Properties predicted by machine learning for real and hypothetical materials.

According to ML-DFT-r2SCAN, Sr2Cu3Zn8Al6 (Pmmm) has an electron-phonon resistivity at 300 K of 15.4 μΩ cm.
According to ML-r²SCAN+rVV10, Nb3Ag4Te21Rh7Au (No. 99) has a plasma frequency of 1.58 eV.
According to ML-DFT-r2SCAN, Mg2Sc2O5 (No. 14) has a bulk modulus K of 151 GPa.
According to ML-DFT-r2SCAN, Sc5AsSe4 (R-3m) has a bulk modulus K of 88 GPa.
At the ML-r²SCAN+rVV10 level, SrLa3Ga4 (No. 2) shows a bulk modulus K of 47.2 GPa.
At the ML-r²SCAN+rVV10 level, Gd2CdSe2S2 (No. 157) shows a formation enthalpy of -1.81 eV/atom.
According to ML-r²SCANh, V(N)[0] in HfNH (No. 166) (nitrogen-rich environment) has a formation energy E_f of 3.78 eV.
According to ML-r²SCAN+rVV10 with HSE06 band edges, Cr(110) on ScN(001) (rock salt structure) has an electron barrier height of -0.37 eV.
According to ML-r²SCAN+rVV10, monolayer BiOCl on Sn(100) has an unrelaxed separation energy per unit area of 0.27 J/m2.
According to ML-DFT-HSE06, the (110) surface of Bi4Te5S (Cm) (from the bulk band edges) has a VBM depth below vacuum of 5.07 eV.
At the ML-DFT-HSE06 level, Na8ZrO6 (Cc) shows an electronic dielectric constant of 2.64.
At the ML-r²SCAN+rVV10 with HSE06 band edges level, cubic LiBr(100) on trigonal SiO2(10-10) shows a ΔE_v (film relative to the substrate) of 2.08 eV.
According to ML-r²SCAN+rVV10, CsKBa5Ag2Bi3P (No. 5) (temperature: 300) has a κ_L (avg., isotopically pure, 300 K, r2SCAN-BTE) of 0.51 W/m·K.
According to ML-DFT-r2SCAN, a largely disordered In3Mo/a-ZrO2 gate stack (remark: a learned potential made the glass; this method failed a lab check) has an effective gate work function φ_m,eff of 4.01 eV.
At the ML-DFT-r2SCAN level, the (110) surface of Lu2BaS4 (Pnma) shows a γ_surf of 0.83 J/m2.
According to ML-r²SCAN with HSE06 band edges, the interface between BePd and AlGaN2(0001) (remark: this method failed a lab check) has an electron barrier height of 1.66 eV.